Please note that all values here are machine-learned estimates of the indicated method's results, not actual calculations or measurements. Some random noise has been added.

For a system consisting of an overlayer of Zn(0001) on β-gallia-type Ga2O3(100) with N impurities at 1.0e15 cm⁻² at the buried interface (remark: this method failed a lab check: a work of adhesion's change between two substrates), the ML-estimated r2SCAN+rVV10 work of separation (relaxed, with the impurity staying on whichever surface gives the lower energy) is 0.36 J/m².
What does ML-estimated HSE06 give for the interstitial trapping energy of interstitial C held at a dopant-vacancy complex of composition Bi2V in silicon (remark: all defects neutral)? 3.5 eV.
Evaluating the binding energy (separated minus paired, all defects neutral) for interstitial Ta with one Sn atom in place of a host Hf atom as its nearest neighbour in monoclinic HfO2 with ML-estimated HSE06 gives about 2.27 eV.
For the pair binding energy (energy of the isolated neutral defects minus that of the neutral pair) for one Ag atom in place of a host Si atom and a single Ag atom replacing Ge on neighbouring sites in SiGe (F-43m), the ML-estimated HSE06 value is about 1.0 eV.
Going by ML-estimated r2SCAN, the relaxed work of separation for the Ta(110)/wurtzite-type AlN(11-20) boundary decorated with S at a coverage of 0.95 ML (remark: not checked against measurements) should be 0.4 J/m².
Evaluating the work of separation (relaxed separated slabs minus the joined interface, per unit area, with the impurity on its preferred side) for Ir(111) on YF3(111) (β-YF3 structure) with 4.2 atoms/nm² of F between them (remark: this method failed a lab check: a work of adhesion's change between two substrates) with ML-estimated r2SCAN+rVV10 gives 1.10 J/m2.
The value we adopt for the ML-estimated r2SCAN energy of segregation (dopant at the optimal interface site minus dopant in the semiconductor) of one Hf atom in an interstitial position at an interface site in the amorphous Ta0.7La0.3O2.2/Si(001) stack (remark: an idealized interface; a learned potential made the glass) is about -4.0 eV.
We consider Ta at a site normally held by In as a nearest neighbour of an interstitial B atom in InGaAs2, for which the ML-estimated HSE06 neutral-state binding energy is 1.33 eV.
Property: impurity-modified work of separation; system: the TiAl(101)-on-CaZrO3(001) (orthorhombic perovskite structure) interface carrying a sheet density of 4.3e14 Cl atoms per cm² (remark: not checked against measurements); ML-estimated r2SCAN value: 0.2 J/m2.
Next is the defect in germanium made by adding F at an interstitial site to the Be3V cluster, where ML-estimated HSE06 puts the interstitial trapping energy (energy before capture minus energy after, neutral charge states throughout) at about 3.6 eV.
Note that the ML-estimated r2SCAN bulk-to-interface segregation energy for the amorphous La2O3/Ge(001) interface with P at a site normally held by Ge (remark: an idealized interface; a learned potential made the glass) is -2.0 eV.
Q: What is the ML-estimated HSE06 neutral complex binding energy for Ti at a site normally held by Ge and Te on the Ge sublattice in adjacent positions in the germanium lattice? A: 1.50 eV.
Our ML-estimated r2SCAN estimate of the dopant segregation energy for a single Sc interstitial at the interface that Si(110) forms with ScCo (remark: an idealized interface) is -2.7 eV.
In this work, the interfacial work of separation (both surfaces relaxed, impurity retained by the one that binds it more strongly) for Rh(001) on CaTiO3(100) (orthorhombic perovskite structure) with 6.1 atoms of F per square nanometre where the two meet (remark: not checked against measurements) at the ML-estimated r2SCAN level is about 1.6 J/m².
